Estimates, from a fitted model

For each compound: ML-estimated direct gap [electron volts]; ML-estimated formation enthalpy [eV/atom]; ML-estimated microhardness [GPa]
Eu$_{3}$Cs$_{2}$Sn$_{2}$S$_{8}$ 2.01, -1.58, 1.68
Cs$_{2}$AgBiBr$_{0.88}$I$_{5.12}$ 2.04, -1.01, 0.68
EuAl$_{5}$Sb$_{3}$Te$_{4}$ 1.39, -0.67, 2.87
BiO8SrW2 4.04, -2.29, 4.24
Sc$_{1.9}$Fe$_{0.1}$O$_{3}$ [No. 12] 3.81, -3.79, 10.6
CeZn$_{3}$As$_{3}$ 0.76, -0.66, 3.79
FeGeS [Pca21] 0.66, -0.39, 6.0
SrHoLiSe$_{3}$ 3.14, -2.04, 2.07
B6S 3.40, -0.42, 28.9
Cs$_{2}$BiCl$_{5}$ 4.15, -1.69, 0.60
Mg$_{3}$In$_{6}$GeS$_{13}$ 2.95, -0.96, 2.82
Ca$_{2}$LaPO$_{6}$ [No. 148] 6.62, -3.40, 6.9
Zn$_{6}$Si$_{3}$H$_{2}$O$_{13}$ 5.35, -2.24, 6.0
Cd2Ge3S5 2.25, -0.48, 1.51
GdFeBiO6 1.84, -1.94, 6.6
GeCo2Te4 0.33, -0.21, 3.13
K$_{2}$Ta$_{4}$O$_{11}$ [No. 167] 4.53, -2.99, 7.7
SrDyAgSe3 2.40, -1.69, 1.73
Ta$_{4}$Hg$_{2}$O$_{11}$ 3.78, -2.60, 6.2
Sr$_{2}$Hg$_{9}$Te$_{6}$Br$_{10}$ 2.48, -0.78, 0.58
Na$_{2}$IrC$_{2}$ 1.00, 0.06, 4.24
Tb3Sc2Se3I6Br3 2.49, -1.79, 1.44
CaTi$_{4}$Al$_{2}$Cu$_{4}$O$_{16}$ 2.36, -2.62, 12.1
RbBaSbS4 3.00, -1.22, 1.11
Zr2Ta2Sb9N21 2.25, -0.05, 5.6
Li$_{3}$Bi$_{2}$Br$_{9}$ 3.13, -1.15, 0.60
Hg$_{0.6}$Zn$_{0.4}$Te 0.56, -0.32, 0.65
Sc4N2O3 3.34, -3.08, 15.0
BiP$_{3}$Se$_{9}$ 1.61, -0.16, 1.20
DyS$_{0.85}$Se$_{0.15}$Br 3.32, -2.24, 1.97
Ge$_{0.5}$Sn$_{0.5}$S 1.46, -0.46, 1.01
Y2Te3 0.96, -1.61, 2.13